Properties predicted by machine learning for real and hypothetical materials (not simulated directly):

At the ML-DFT-r2SCAN level, amorphous Mg66Si17Y17 oxide (remark: a learned potential made the glass) shows an energy of formation per atom of -3.04 eV/atom.
At the ML-r²SCAN+D3 level, a-Se-Ge-Si-Ga (5 at.% Ge, 4 at.% Si and 3 at.% Ga, balance Se) (remark: a learned potential made the glass) shows an energy of formation per atom of -0.05 eV/atom.